A fitted model's guesses for known or invented materials (not first-principles results).

Calculations on 2L-PtNBr (SG 59) with ML-r2SCAN+rVV10 (remark: this method failed a lab check) yield a work of adhesion (W$_{ad}$) of 0.282 J/m^2.
With ML-r2SCAN+rVV10, we obtain for Ag$_{3}$Fe in P4$_{2}$/mnm, No. 136 a modulus of rigidity (G) of 35.0 GPa.
Calculations on a P6$_{2}$22 NbSi$_{2}$(0001) contact to P6$_{3}$mc CdS(0001)A with ML-r2SCAN+rVV10 with HSE06 band edges (remark: this method failed a lab check) yield a φ$_{Bn}$ of 0.33 eV.
Calculations on a neutral Cu vacancy in CuFe2AlS4 in I-42m (Cu-rich) with ML-r²SCAN yield a formation enthalpy of 0.63 eV.
With ML-HSE06, we obtain for amorphous Co69La22Ta9 oxide (remark: a learned potential made the glass) an estimated energy gap including band tails of 4.14 eV.
Calculations on amorphous As85Sc15 oxynitride with 32% N with ML-HSE06 (remark: a learned potential made the glass) yield an estimated energy gap including band tails of 3.37 eV.
Calculations on the (001) surface of LaSn5 in Pmma with an ML model of the study of adsorption in HSE06 (starting from r2SCAN's structures) yield a HSE06 adsorption energy of H of 0.29 eV.
Calculations on Im-3m Mo(100) on F-43m InP(110) with ML-r2SCAN+rVV10 (remark: this method failed a lab check) yield an ideal work of separation (W$_{sep}$) of 3.22 J/m^2.